Rough figures, taken from calculations and perturbed at random

With approximate HSE06, we obtain for a single C atom replacing O and Sn substituting for In side by side in cubic In2O3 (remark: C_O–Sn_In(+5) may not be converged) a ε(+5/+2) referenced to the valence band edge of 2.46 eV.
With approximate HSE06, we obtain for B on Si's site next to Si on Hf's site in hafnon, HfSiO4 a ε(0/-1) − E_V of 1.73 eV.
With approximate HSE06, we obtain for a complex of Cl on the O site and Y on the Zr site in monoclinic ZrO2 a 0/-1 thermodynamic level (from VBM) of 4.97 eV.
With approximate HSE06, we obtain for substitutional Sr on the Hf site with the Zr_Hf substitutional defect as its nearest neighbour in polar orthorhombic HfO2 (remark: the host may rearrange around Sr_Hf–Zr_Hf(+2); the host may rearrange around Sr_Hf–Zr_Hf(+1)) a location of ε(+2/+1) above the valence band edge of 0.56 eV.
With approximate HSE06, we obtain for Cd on Ga's site next to a vacancy of N in wurtzite GaN (space group P63mc) a (+2/0) level measured from the valence band maximum of 0.82 eV.
Calculations on Ga on the As site in ZB GaAs with approximate HSE06 yield a transition level above valence band (-1/-2) of 0.96 eV.
With approximate HSE06, we obtain for the first-neighbour pair formed by one Ge atom in place of a host Y atom and a single O vacancy in cubic Y2O3 (space group Ia-3) a transition level above valence band (+1/-1) of 3.85 eV.
With approximate HSE06, we obtain for a Ti_Hf substitution in Hf0.5Zr0.5O2 in hafnia's polar orthorhombic form, with Hf and Zr in alternate (001) planes (remark: the host may rearrange around Ti_Hf(+2)) an energy of the +2/+1 transition above the valence band top of -0.06 eV.
With approximate HSE06, we obtain for C at a Si site next to a Cu_i interstitial in low quartz (SiO2) (remark: the host may rearrange around C_Si–Cu_i(-1); C_Si–Cu_i(-2) can rearrange into a lower defect; the host may rearrange around C_Si–Cu_i(-2); some electrons of C_Si–Cu_i(-2) may be the host's own; C_Si–Cu_i can rearrange into a lower defect) a E(-1/-2) − E_VBM of 7.05 eV.
With approximate HSE06, we obtain for Mg on Ti's site next to N on O's site in anatase (TiO2) a thermodynamic +2/0 level above the valence band of 2.58 eV.
With approximate HSE06, we obtain for O at a N site next to the Al vacancy in 2H-AlN a ε(-1/-2) above the valence band maximum of 1.62 eV.
With approximate HSE06, we obtain for substitutional Al on the B sublattice paired with a missing B atom in h-BN (space group P63/mmc) (remark: Al_B–v_B(0) has rearranged away from the named sites) a position of the 0/-1 level above the VBM of 3.67 eV.